Estimated by a model fitted to DFT

crystal & theory & remark & W$_{sep}$ [J m-2] \\
\hline
tetragonal TaP(001)/cubic CsF(100) & surrogate r2SCAN+rVV10 & this method failed a lab check: work of separation & 0.96 \\
monoclinic MoO$_2$(100)/α2-Ti$_3$Al(10-10) & surrogate r2SCAN+rVV10 & - & 3.93 \\
Cu(001) on RuO$_2$(110) (rutile type) & surrogate r2SCAN+rVV10 & this method has passed no lab check, and failed one on pairs that react & 2.05 \\
Cu$_3$Au(111) on Mo-ended SrMoO$_3$(001) (cubic perovskite type) & surrogate r2SCAN+rVV10 & this method has passed no lab check, and failed one on pairs that react & 1.63 \\
cubic MgAg(110)/rhombohedral Bi(0001) & surrogate r2SCAN+rVV10 & - & 0.77 \\
orthorhombic PdGe(101)/cubic BaTe(100) & surrogate r2SCAN+rVV10 & this method failed a lab check: work of separation & 0.94 \\
fcc Pt(110)/cubic Ca$_3$SnO(110) & surrogate r2SCAN+rVV10 & this method failed a lab check: work of separation & 3.04 \\
tetragonal HfSiS(001)/rhombohedral ZnGeO$_3$(0001) & surrogate r2SCAN+rVV10 & this method failed a lab check: work of separation & 0.51 \\
orthorhombic FeAl$_6$(001)/TiO$_2$(110) [P4$_2$/mnm] & surrogate r2SCAN+rVV10 & this method failed a lab check: work of separation & 1.65 \\
hexagonal NdGa$_2$(0001)/orthorhombic TiSi(001) & surrogate r2SCAN+rVV10 & - & 2.58 \\
Pm-3m YbIn(111) on Pm-3m TbHg(111) & surrogate r2SCAN+rVV10 & - & 2.81 \\
Cmcm NiB(010) on Fm-3m Cs2SnCl6(100) & surrogate r2SCAN+rVV10 & this method failed a lab check: work of separation & 0.2 \\
Ce(001) on B-ended TiB$_2$(0001) (aluminium diboride type) & surrogate r2SCAN+rVV10 & this method has passed no lab check, and failed one on pairs that react & 5.1 \\
hexagonal MoC(10-10)/orthorhombic AlTaO$_4$(001) & surrogate r2SCAN+rVV10 & this method failed a lab check: work of separation & 0.89 \\
rhombohedral BiFeO$_3$(11-20)/orthorhombic InS(100) & surrogate r2SCAN+rVV10 & - & 0.52 \\
hexagonal WC(11-20)/trigonal MgI$_2$(0001) & surrogate r2SCAN+rVV10 & this method failed a lab check: work of separation & 0.39 \\
orthorhombic TaVO$_5$(101)/tetragonal BaMoO$_4$(101) & surrogate r2SCAN+rVV10 & - & 0.36 \\
Li(110) on MgO(001) (rock salt type) & surrogate r2SCAN+rVV10 & this method failed a lab check: a work of adhesion's change between two substrates & 0.76 \\
cubic TmAu(111)/hexagonal C(0001) & surrogate r2SCAN+rVV10 & - & 1.14 \\
P21/m TaSe3(001) on P63/mmc TiSe(10-10) & surrogate r2SCAN+rVV10 & - & 0.86 \\
cubic FeNi$_3$(100)/rutile CoF$_2$(100) & surrogate r2SCAN+rVV10 & this method failed a lab check: work of separation & 1.09 \\
tetragonal Si$_3$Ge(110) [diamond structure (100)]/cubic ZrOS(100) & surrogate r2SCAN+rVV10 & - & 2.11 \\
cubic Ar(111)/cubic GaN(111)A & surrogate r2SCAN+rVV10 & - & 0.22 \\
CsCl-type LiTl(100)/tetragonal CuAu(110) & surrogate r2SCAN+rVV10 & - & 1.98 \\
fcc Co(100)/tetragonal CoPt(001) & surrogate r2SCAN+rVV10 & - & 4.72 \\
orthorhombic Ir$_2$Si(001)/rock-salt KF(100) & surrogate r2SCAN+rVV10 & this method failed a lab check: work of separation & 0.44 \\
P63/mmc PtSb(10-10) on Fm-3m Ni(100) & surrogate r2SCAN+rVV10 & - & 2.47 \\
cubic YP(100)/hexagonal TiB$_2$(10-11) & surrogate r2SCAN+rVV10 & - & 2.21 \\
Al(111) on NbN(001) (rock salt type) & surrogate r2SCAN+rVV10 & this method has passed no lab check, and failed one on pairs that react & 1.76 \\
fcc Pd(110)/trigonal GaPO$_4$(10-12) & surrogate r2SCAN+rVV10 & this method failed a lab check: work of separation & 1.55 \\
tetragonal Sn(100)/orthorhombic BaPd(111) & surrogate r2SCAN+rVV10 & - & 1.54 \\
I4/mmm Pt2Si(112) on P6/mmm LaCu2(10-11) & surrogate r2SCAN+rVV10 & - & 2.95 \\